AgSc(SO$_{4}$)$_{2}$ in C2/m, #12 / ML-r2SCAN+U and HSE06 / total infrared intensity 9993 km/mol
PbBiF$_{7}$ in P2$_{1}$, #4 / ML-r2SCAN+rVV10 and r2SCAN / total infrared intensity 3348 km/mol